Rough figures, taken from calculations and perturbed at random

{"compound": "wurtzite AlN", "system": "Ti on the Al site next to Zn at an Al site", "method": "approximate HSE06", "Fermi-level-dependent binding energy at the conduction band's bottom [eV]": -0.59}
{"compound": "wurtzite ZnO", "system": "single F atom replacing O adjacent to the V_Zn defect", "method": "approximate HSE06", "binding energy of the pair in charge state +1 [eV]": 1.13}
{"compound": "HfO2", "system": "Co_i^0, monoclinic, unpaired electrons: 1", "method": "approximate r2SCAN", "migration barrier (within the (1 0 0) plane) [eV]": 2.52}
{"compound": "β-Si3N4", "system": "O_N substitution beside Al substituting for Si", "method": "approximate HSE06", "remark": "the host may rearrange around O_N(0)", "binding energy (positive if they attract) (between neutral defects) [eV]": 5.06}
{"compound": "silicon", "system": "nearest-neighbor pair of a C_i interstitial and substitutional Ge on the Si sublattice", "method": "approximate HSE06", "charge-neutral pair binding energy [eV]": -0.34}
{"compound": "θ-Al2O3", "system": "vacancy on the O sublattice paired with N at a site normally held by O at nearest-neighbour distance", "method": "approximate HSE06", "binding energy of the complex formed via N_O(-1) + v_O(0) → N_O–v_O(-1) [eV]": 0.4}
{"compound": "hexagonal GaN", "system": "Ca_Ga-S_N complex", "method": "approximate HSE06", "binding energy (positive if they attract) (Ca_Ga(0) + S_N(+1) → Ca_Ga–S_N(+1)) [eV]": 0.3}
{"compound": "4H-SiC", "system": "antisite Si on the C sublattice adjacent to substitutional vanadium on the Si site", "method": "approximate HSE06", "(2+/+) level relative to the valence band maximum [eV]": 0.86}
{"compound": "In2O3", "system": "interstitial Co atoms [+3], bixbyite", "method": "approximate HSE06", "remark": "At the highest saddle the closed shell isn't the lowest electronic state; If the spin changes on the way, to 2 unpaired electrons, the barrier in r2SCAN in the smaller cell could be as low as 1.27 eV; If the spin changes on the way, to 4 unpaired electrons, the barrier in r2SCAN could be as low as 1.04 eV; If the spin changes on the way, to 4 unpaired electrons, the barrier in HSE06 could be as low as 0.83 eV", "migration barrier (in all three dimensions) [eV]": 1.66}
{"compound": "fluorite CaF2", "system": "V_Ca-H_i complex", "method": "approximate HSE06", "remark": "v_Ca–H_i(-3) may not be converged", "defect-pair binding energy for v_Ca(-2) + H_i(-1) → v_Ca–H_i(-3) [eV]": -0.3}
{"compound": "alpha-quartz SiO2", "space_group": "P3221", "system": "complex of B at a site normally held by Si and one C atom in place of a host Si atom at nearest-neighbour separation", "method": "approximate HSE06", "binding energy for E_F pinned at mid-gap [eV]": -0.16}